Estimates, from a fitted model

# ML-estimated volume per atom [Å³]; ML-estimated formation energy [eV per atom]; ML-estimated bulk modulus [GPa]; ML-estimated shear modulus [GPa]; ML-estimated elastic modulus E [gigapascals]
EuAu2S4: 21 -0.76 54 19.1 49
HoCo1.96Ru0.04Ge2: 15.8 -0.59 128 69 180
Rb3Ge2Te3S13: 28 -0.54 17.9 11.1 28
Zr0.8Hf0.2 (space group Fm-3m): 23 -0.05 92 37.3 100
Sr3Fe4O9: 13.2 -2.35 119 53 140
Tl3InTe3: 33 -0.35 19.7 11.7 30
Pt8La7Ge10: 21 -1.04 130 37.3 100
KCdAsO4: 15.4 -1.74 49.3 23.1 59